{"compound": "a-Te58As19Si12Se11", "method": "ML-r2SCAN+D3", "remark": "a learned potential made the glass", "energy of formation [eV atom⁻¹]": 0.03}
{"compound": "Ag3Cu4MnTi10", "space_group": "Imm2", "method": "ML-r²SCAN", "formation energy per atom [eV atom⁻¹]": -0.02}
{"compound": "Ag(100)/1L-ZrSe2 junction", "method": "ML-r2SCAN+rVV10", "unrelaxed work of adhesion [J m-2]": 0.85}
{"compound": "Pb(111) on RhSi(110) (FeSi structure)", "method": "ML-r2SCAN+rVV10", "remark": "this method failed a lab check", "work of separation [J m-2]": 1.35}
{"compound": "film of RuAl(110) on AuSn(10-11), coincidence cell 3", "method": "ML-r2SCAN+rVV10", "remark": "this method failed a lab check", "work of separation [J m-2]": 2.74}
{"compound": "Al2Si2O7", "space_group": "P43212", "system": "(001) slab", "method": "ML-r²SCAN", "surface formation energy [J m-2]": 1.48}
{"compound": "Li2MgCl4", "space_group": "Fd-3m", "method": "ML-r²SCAN", "bulk modulus K [GPa]": 32.2}
{"compound": "a-Si0.56Al0.32La0.12O1.25N0.35", "method": "ML-r²SCAN", "remark": "a learned potential made the glass", "energy of formation [eV atom⁻¹]": -2.62}